Estimates, from a fitted model

Under ambient conditions, Sr2EuAl3O8 has an ML-estimated average volume per atom of 16.24 Å³ per atom.

Under ambient conditions, SrLi4Fe4CuO10 has an ML-estimated average volume per atom of 11.43 Å³ per atom.

Under ambient conditions, Lu0.98Eu0.02VO4 has an ML-estimated highest optical phonon frequency of 920 cm-1.

Under ambient conditions, Ba2FeC4Br2O4 has an ML-estimated highest optical phonon frequency of 1900 cm-1.